Machine-learning estimates, not calculations

diamond-cubic Ge in Fd-3m, complex of interstitial Cu and interstitial K by surrogate DFT-HSE06 -> E_bind (energy released on pairing) for EF at the VBM -0.12 eV
zircon-type ZrSiO4, C diffusing interstitially, q=0 by estimated DFT-r2SCAN -> migration barrier 1.69 eV